| Crystal | Symmetry | System | Theory | Remark | Result |
|---|---|---|---|---|---|
| C8H12Cl2Mg2O2 | #2 | - | ML-r²SCAN+rVV10 | - | predicted bandgap 4.30 eV |
| NiAl2TiO6 | #5 | - | ML-r²SCAN+U | - | formation energy -2.90 eV per atom |
| C34H22F4 | #2 | - | ML-r²SCAN+rVV10 | - | me* 4.1 mₑ |
| amorphous Si66Ni34 oxynitride with 31% N | - | - | ML-r²SCAN with HSE06's shift | a learned potential made the glass; this method failed a lab check | predicted Tauc bandgap Eg 4.19 eV |
| CoScVO4 | #74 | at 300 kelvin | ML-r²SCAN+U | - | kL (no isotope scattering) 19.4 W/m·K |
| MgAg(100) [Pm-3m]/tricalcium tungstate (001) [P21/c] interface, coincidence cell 3 | - | - | ML-r²SCAN+rVV10 | this method failed a lab check | work of separation W_sep 1.42 J/m² |
| non-crystalline S-Ge-Si (26 at.% Ge and 16 at.% Si, balance S) | - | - | ML-r²SCAN with HSE06's shift | a learned potential made the glass; this method failed a lab check | predicted Tauc bandgap Eg 1.79 eV |
| Mg12Ti3MnO13N | P3m1 | - | ML-r²SCAN | - | bulk modulus B 174 GPa |
| B-doped Ni at 900 K | - | - | ML-r²SCAN | - | free energy change per solute atom on segregation from the bulk to grain boundaries -1.58 eV |
| potassium aurate (010) [Pmmm]/barium stannate (100) [Pm-3m] interface, coincidence cell 2 | - | - | ML-r²SCAN+rVV10 | this method failed a lab check | work of separation W_sep 0.76 J/m² |
| BeAlAsTe | Pmn21 | - | ML-GGA-PBEsol | - | bulk modulus B 64 GPa |
| amorphous SiO2/HfO2 with a dipole layer of Nb oxide | - | - | ML-r²SCAN | a learned potential made the glass; this method failed a lab check; the HfO2 is largely crystalline | Vth shift -0.238 V |